# Surrogate-model predictions (not first-principles results)

When CuLiSi$_{4}$ in P$\bar{3}$m1 is calculated with ML-r²SCAN, the predicted band gap is 0.0 eV.